| compound | symmetry | case | theory | remark | result |
|---|---|---|---|---|---|
| Ca6Be7Si4Sb4Pd7 | I-43m | - | ML-r²SCAN | - | ω_p 2.50 eV |
| O3 Pu1 Zn1 | P-1 | zinc vacancy hopping, ion charge: 2, path: the easiest | ML-r2SCAN on a learned potential's paths | - | migration energy barrier 0.98 eV |
| HfSi/β-Ga2O3(001) interface | - | - | ML-r2SCAN with HSE06 band edges | this method failed a lab check | n-type SBH -0.04 eV |
| monoclinic SrSiO3(11-1)/rhombohedral BaSiF6(10-10) heterointerface, fit 2 | - | - | ML-r2SCAN+rVV10 with HSE06 band edges | - | VBM of SrSiO3 relative to BaSiF6 2.58 eV |